ML-r2SCAN+rVV10 with HSE06 band edges gives monolayer SnSe2 on Pt3Sn(111) (remark: this method failed a lab check) an electron barrier of 0.01 eV.

ML-r2SCAN+rVV10 with HSE06 band edges predicts that 1L α-In2Se3 (octahedral indium down)/titanium ditelluride (remark: this method failed a lab check) has an electron barrier of -0.12 eV.

ML-r2SCAN+rVV10 with HSE06 band edges gives 1L MoSSe (Se side down)/arsenic(01-12) (remark: this method failed a lab check) an electron barrier of 0.83 eV.

ML-r2SCAN+rVV10 with HSE06 band edges predicts that 1L gallium selenide/niobium(110) (remark: this method failed a lab check) has an electron barrier of 1.47 eV.

ML-r2SCAN+rVV10 with HSE06 band edges predicts that 1L bismuth oxychloride/graphite (remark: this method failed a lab check) has an electron barrier of -0.01 eV.

ML-r2SCAN+rVV10 with HSE06 band edges predicts that 1L tin disulfide/aluminum(111) (remark: this method failed a lab check) has an electron barrier of 0.88 eV.

ML-r2SCAN+rVV10 with HSE06 band edges predicts that 1L germanium monosulfide/platinum(110) (remark: this method failed a lab check) has an electron barrier of 1.02 eV.

ML-r2SCAN+rVV10 with HSE06 band edges gives 1L zirconium trisulfide/iridium oxide (110) (remark: this method failed a lab check) an electron barrier of 0.75 eV.

ML-r2SCAN+rVV10 with HSE06 band edges predicts that 1L molybdenum ditelluride/graphite (remark: this method failed a lab check) has an electron barrier of 0.85 eV.

ML-r2SCAN+rVV10 with HSE06 band edges predicts that 1L platinum ditelluride/PdBi2 (remark: this method failed a lab check) has an electron barrier of 0.54 eV.

ML-r2SCAN+rVV10 with HSE06 band edges gives monolayer arsenene on Ru(11-20) (remark: this method failed a lab check) an electron barrier of 1.05 eV.

ML-r2SCAN+rVV10 with HSE06 band edges predicts that 1L tin diselenide/PtTe (remark: this method failed a lab check) has an electron barrier of 0.17 eV.

ML-r2SCAN+rVV10 with HSE06 band edges predicts that 1L phosphorene/tin(101) (remark: this method failed a lab check) has an electron barrier of 0.46 eV.

ML-r2SCAN+rVV10 with HSE06 band edges gives 1L WSi2N4/lead(100) (remark: this method failed a lab check) an electron barrier of 0.78 eV.

ML-r2SCAN+rVV10 with HSE06 band edges predicts that 1L hafnium disulfide/nickel(110) (remark: this method failed a lab check) has an electron barrier of 0.42 eV.

ML-r2SCAN+rVV10 with HSE06 band edges gives monolayer SnS2 on Pd(111) (remark: this method failed a lab check) an electron barrier of 0.38 eV.

ML-r2SCAN+rVV10 with HSE06 band edges predicts that 1L gallium selenide/rhodium ditelluride (remark: this method failed a lab check) has an electron barrier of 1.46 eV.

ML-r2SCAN+rVV10 with HSE06 band edges predicts that 1L zirconium disulfide/gold(111) (remark: this method failed a lab check) has an electron barrier of 0.33 eV.

ML-r2SCAN+rVV10 with HSE06 band edges gives 1L tin monosulfide/ruthenium dioxide (110) (remark: this method failed a lab check) an electron barrier of 1.25 eV.

ML-r2SCAN+rVV10 with HSE06 band edges predicts that 1L hafnium diselenide/AuIn2(111) (remark: this method failed a lab check) has an electron barrier of 0.21 eV.

ML-r2SCAN+rVV10 with HSE06 band edges predicts that 1L gallium(II) sulfide/titanium nitride (110) (remark: this method failed a lab check) has an electron barrier of 0.87 eV.

ML-r2SCAN+rVV10 with HSE06 band edges predicts that 1L WSSe (S side down)/graphite (remark: this method failed a lab check) has an electron barrier of 0.49 eV.

ML-r2SCAN+rVV10 with HSE06 band edges gives 1L arsenene/nickel monoaluminide (110) (remark: this method failed a lab check) an electron barrier of 0.66 eV.

ML-r2SCAN+rVV10 with HSE06 band edges gives 1L tin monoxide/platinum(111) (remark: this method failed a lab check) an electron barrier of 1.79 eV.

ML-r2SCAN+rVV10 with HSE06 band edges gives monolayer GaS on Ta2Se (remark: this method failed a lab check) an electron barrier of 0.37 eV.

ML-r2SCAN+rVV10 with HSE06 band edges gives 1L tin diselenide/titanium disulfide (remark: this method failed a lab check) an electron barrier of 0.75 eV.

ML-r2SCAN+rVV10 with HSE06 band edges gives 1L phosphorene/niobium carbide (100) (remark: this method failed a lab check) an electron barrier of 0.17 eV.

ML-r2SCAN+rVV10 with HSE06 band edges gives 1L bismuth telluride/zinc(0001) (remark: this method failed a lab check) an electron barrier of -0.67 eV.

ML-r2SCAN+rVV10 with HSE06 band edges gives 1L germanium selenide/cobalt disilicide (110) (remark: this method failed a lab check) an electron barrier of 1.11 eV.

ML-r2SCAN+rVV10 with HSE06 band edges gives 1L germanium monosulfide/Td-MoTe2 (remark: this method failed a lab check) an electron barrier of 1.64 eV.

ML-r2SCAN+rVV10 with HSE06 band edges gives monolayer PtTe2 on NiSi2(111) (remark: this method failed a lab check) an electron barrier of 0.81 eV.

ML-r2SCAN+rVV10 with HSE06 band edges predicts that 1L molybdenum diselenide/zirconium silicon sulfide (remark: this method failed a lab check) has an electron barrier of 1.06 eV.